ZrCu3Al5 (Cmcm); ML-r2SCAN; intraband plasma frequency 3.6 eV
(10-2) Ti6Te7 surface (#11); ML-r2SCAN+rVV10; work function φ 4.2 eV
BaZn3Ti4O12 (#204); ML-r2SCANh; ε_inf 5.9
MgIr2O6 (#150); ML-r2SCAN; predicted Eg 0.0 eV
Cs6BaThC3S12 (#15); ML-r2SCAN; CBM effective mass 3 m_e
SeSc2O4 (Cmcm), (021) surface; an ML model of the study of adsorption in HSE06 (starting from r2SCAN's structures); hybrid-DFT (HSE06) adsorption energy for *H -0.2 eV
Ca15Ir7Ru2C9 (#44); ML-r2SCAN; incompressibility 71 GPa
BaSrInCuO4 (#14); ML-r2SCAN; incompressibility 88 GPa
BN(110) (F-43m) deposited on LaNi2(111) (Fd-3m); ML-r2SCAN+rVV10 (remark: this method failed a lab check); ideal work of separation (W_sep) 1.9 J m⁻²
melt-quenched amorphous SiO2–TiO2 (74 mol% SiO2, 26 mol% TiO2); ML-r2SCAN (remark: a learned potential made the glass); predicted Eg including tail states 3.6 eV
CuGePS (R3m), C on P's site; ML-r2SCAN with HSE06 band edges (remark: further charges may be stable); transition level ε(0/-) measured from the VBM 0.0 eV
ZrSe5 (Cmcm), (010) surface; ML-r2SCAN+rVV10; E_surf 0.1 J m⁻²
melt-quenched amorphous (Nb2O5)0.379(ZrO2)0.372(TiO2)0.248; ML-r2SCAN (remark: a learned potential made the glass); εs 24
Na3PtRh3O8 (#166); ML-HSE06; predicted Eg 3.1 eV
Cs2LiErCl6 (#225), vacancy on the cesium sublattice; ML-r2SCAN+rVV10 with HSE06 band edges (remark: further charges may be stable; 4f levels left out); transition level ε(0/-) measured from the VBM 1.4 eV
Cu2CdLaSe4 (#31); ML-HSEsol (remark: without LO-TO splitting); ω_max(Γ) 230 cm-1